Machine-learning estimates, not calculations

α-quartz SiO2, Li_Si substitution paired with a Li_i interstitial | estimated HSE06 | neutral complex dissociation energy: 7.71 eV
GaP, diffusing Zr interstitials, q = +2, zinc-blende | ML-estimated HSE06 | activation energy for migration: 1.74 eV
β-Ga2O3, Ge_Ga substitution paired with an extra, interstitial Na atom | ML-predicted HSE06 | pair binding energy (Ge_Ga(+1) + Na_i(+1) + 2 e⁻ → Ge_Ga–Na_i(0)): -0.05 eV
4H-SiC, Ga-on-Si substitution with a single Zn atom replacing C as its nearest neighbour | ML-estimated HSE06 | binding energy in the neutral charge state: 1.59 eV
wurtzite AlN, Zn occupying one Al site and substitutional Se on the N site side by side | ML-HSE06 | energy gain upon Se_N(+3) + Zn_Al(+1) → Se_N–Zn_Al(+4): 1.75 eV
In0.5Ga0.5As, with In and Ga in alternate (001) planes (the real alloy is mostly random), nearest-neighbor pair of a Cl_i interstitial and Al substituting for Ga | ML-estimated HSE06 | fixed-charge binding energy (q = +1): 0.28 eV
LaAlO3 (R-3c), migration of interstitial Si, rhombohedral, charge +4 | estimated r2SCAN | migration energy: 2.24 eV
polar orthorhombic HfO2, extra, interstitial F atom paired with a H interstitial | ML-predicted HSE06 (remark: shallow levels aren't counted) | transition level for +1/0 relative to the VBM: 0.91 eV
HfZrO4 (Pc), 1NN complex of P substituting for Zr with substitutional W on the Hf site, an ordered alloy | estimated HSE06 | energy gain upon P_Zr(+1) + W_Hf(+2) → P_Zr–W_Hf(+3): 0.53 eV
α-Al2O3, Sn_Al-V_Al complex | ML-estimated HSE06 (remark: shallow levels aren't counted) | transition level above valence band (+1/0): 1.12 eV
monoclinic ZrO2, nearest-neighbor pair of an extra, interstitial F atom and an extra, interstitial Cu atom | estimated HSE06 | binding energy (positive if they attract) (Fermi level at the conduction band's bottom): 0.23 eV
diamond cubic Si (Fd-3m), 1NN complex of the Ag_Si substitutional defect with S at a site normally held by Si | estimated HSE06 | energy released by the reaction Ag_Si(-1) + S_Si(+1) → Ag_Si–S_Si(0): 2.31 eV
wurtzite ZnO (P63mc), complex of substitutional Ca on the Zn sublattice and Si replacing an O atom | ML-predicted HSE06 (remark: shallow levels aren't counted) | +4/+2 thermodynamic level (from VBM): 0.61 eV
anatase (TiO2), single Ge atom replacing Ti as a nearest neighbour of substitutional Ge on the Ti site | ML-HSE06 | defect-pair binding energy for Ge_Ti(0) + Ge_Ti(0) → Ge_Ti–Ge_Ti(0): 0.07 eV
bixbyite In2O3, Ca on In's site next to interstitial Na | ML-predicted HSE06 | binding energy (positive if they attract) (Ca_In(-1) + Na_i(+1) → Ca_In–Na_i(0)): 0.56 eV
wurtzite GaN (P63mc), 1NN complex of a single F interstitial with Li at an interstitial site | ML-predicted HSE06 | binding energy when E_F lies at mid-gap: 0.91 eV
zinc-blende SiGe, one O atom in place of a host Si atom directly beside the C_Si substitutional defect, an ordered alloy | ML-predicted HSE06 | pair binding energy (C_Si(0) + O_Si(-2) → C_Si–O_Si(-2)): 0.33 eV
hexagonal La2O3, Nb_La-Sc_La pair | ML-HSE06 (remark: shallow levels aren't counted) | depth of the +3/+2 level below the CBM: 4.95 eV
2H-WSe2, vacancy of W next to interstitial Na | ML-predicted HSE06 | fixed-charge binding energy for v_W(0) + Na_i(+1) → v_W–Na_i(+1): 0.29 eV
zinc-blende InP, complex of substitutional nitrogen on the phosphorus sublattice and strontium replacing an indium atom | ML-estimated HSE06 (remark: shallow levels aren't counted) | thermodynamic +1/-1 level above the valence band: 0.06 eV
diamond, C monovacancy paired with one Cr atom in place of a host C atom at nearest-neighbour distance | surrogate HSE06 (remark: shallow levels aren't counted) | -1/-2 level, VBM-referenced: 4.24 eV
h-BN, Cu_B substitutional defect directly beside Lu at a site normally held by B | ML-predicted HSE06 | binding energy of the neutral pair: 1.6 eV
HfSiO4 (I41/amd), Cl_O-Nb_Si pair | ML-predicted HSE06 | binding energy with the Fermi level at the conduction band's bottom: 0.77 eV
GaAs (F-43m), migration of interstitial zirconium, zinc-blende, charge +4 | ML-estimated HSE06 | hopping barrier for long-range diffusion: 2.15 eV